Estimated by a model fitted to DFT

ScN(100)/RbBr(100) / surrogate r2SCAN+rVV10 / work of separation W_sep 0.28 J m⁻²
P4/nmm HfSiS(001) on I-42m NiSi3P4(102) / surrogate r2SCAN+rVV10 (remark: this method failed a lab check: work of separation) / work of separation W_sep 0.28 J m⁻²
CaIr2P2(0001)/Na2O(111) / surrogate r2SCAN+rVV10 / work of separation W_sep 0.72 J m⁻²
Fm-3m LuS(100) on I4/mmm Sm2O2Te(101) / surrogate r2SCAN+rVV10 (remark: this method failed a lab check: work of separation) / work of separation W_sep 1.14 J m⁻²
Ba2MgWO6(100)/NdSF(001) / surrogate r2SCAN+rVV10 / work of separation W_sep 1.16 J m⁻²
I4/m Nb21S8(100) on P-6m2 MoP(10-11) / surrogate r2SCAN+rVV10 / work of separation W_sep 3.78 J m⁻²
P42/mnm TiO2(110) on I4/mmm Sr4As2O(110) / surrogate r2SCAN+rVV10 / work of separation W_sep 1.02 J m⁻²
P4/nmm NdSF(001) on P63/mmc GaSe(0001) / surrogate r2SCAN+rVV10 / work of separation W_sep 0.24 J m⁻²
Fm-3m Pb(110) on P42/nmc HfO2(100) / surrogate r2SCAN+rVV10 (remark: this method failed a lab check: work of separation) / work of separation W_sep 0.7 J m⁻²
Cmcm VB(010) on P213 PdGa(100) / surrogate r2SCAN+rVV10 / work of separation W_sep 3.47 J m⁻²
LaRh(001)/InP(110) / surrogate r2SCAN+rVV10 (remark: this method failed a lab check: work of separation) / work of separation W_sep 2.07 J m⁻²
I4/mmm La2O2Te(103) on Fm-3m Li2Se(110) / surrogate r2SCAN+rVV10 / work of separation W_sep 0.67 J m⁻²
Au(110)/CdGeAs2(100) / surrogate r2SCAN+rVV10 (remark: this method failed a lab check: work of separation) / work of separation W_sep 1.61 J m⁻²
PdTe2(0001)/hexagonal NbN(10-10) / surrogate r2SCAN+rVV10 / work of separation W_sep 0.52 J m⁻²
Cmcm Pd3S(111) on I41md TaAs(001) / surrogate r2SCAN+rVV10 / work of separation W_sep 3.99 J m⁻²
CoSi2(110)/CsPbF3(110) / surrogate r2SCAN+rVV10 (remark: this method failed a lab check: work of separation) / work of separation W_sep 0.92 J m⁻²